Neural-network predictions for real and hypothetical materials (not first-principles results):

Calculations on Y6SbP2Se3 (10-1) (space group C2/m) with ML-r2SCAN yield an E_surf of 0.64 J/m^2. With ML-r2SCAN, we obtain for Cs5NaTlPb9 (space group R-3m) a ΔHf of -0.30 eV/atom.